This document contains no calculations or measurements, only machine-learned estimates of what each named method would give. Some random noise has been added.

Here the binding energy (energy released when two neutral defects form a neutral pair) for the Al interstitial directly beside Ti on the Ge sublattice in Ge (Fd-3m) is given by estimated HSE06 as about 1.5 eV.
Turning to Fe at an interstitial site bound to a monovacancy with four Sn substituted in its first shell in Ge, the estimated HSE06 attachment energy (one extra neutral interstitial joining a neutral cluster, positive if bound) amounts to about 1.82 eV.
Estimated HSE06 puts the binding energy for the Mn interstitial with a single Hf atom replacing Si as its nearest neighbour in SiGe, ordered as zinc blende (the real alloy is random) (remark: all defects neutral) at 1.05 eV.
The value we adopt for the estimated HSE06 pairing energy (isolated neutral defects minus neutral pair, positive if bound) of a pair of adjacent defects in germanium comprising the Ba_Ge substitutional defect and a single S atom replacing Ge is 2.48 eV.
Our estimated HSE06 estimate of the interstitial trapping energy (energy before capture minus energy after, neutral charge states throughout) for the defect in Si made by adding interstitial W to a vacant site bordered by one Se in substitutional positions is about 3.32 eV.
For SiGe (F-43m) with substitutional Mn on the Si site sitting right next to an extra Ni atom between lattice sites, we find the estimated HSE06 association energy (energy released on pairing, with all species neutral) to be 1.63 eV.
In the estimated HSE06 description of a substitutional Ca atom next to a single Si atom replacing Ge in Ge, the binding energy (cost of moving the two defects far apart, all species neutral) is about 0.0 eV.
For the interstitial detachment energy (cost of moving the added interstitial far from the cluster, all species neutral) for an extra Na atom between lattice sites attached to a complex of one vacancy and two Te on adjoining lattice sites in germanium, the estimated HSE06 value is 1.36 eV.
Using estimated HSE06, we find that the total complex binding energy (summed formation energies of the neutral constituents minus that of the neutral cluster) for a vacant site bordered by one Al and two S in substitutional positions in Si (Fd-3m) is 6.8 eV.
In the estimated HSE06 description of a single Br atom replacing Si paired with a single W interstitial at nearest-neighbour distance in SiGe, the pair binding energy (energy of the isolated neutral defects minus that of the neutral pair) is 1.4 eV.
Here the interstitial trapping energy (energy before capture minus energy after, neutral charge states throughout) for interstitial Cl bound to the In4V complex in germanium is given by estimated HSE06 as about 3.6 eV.
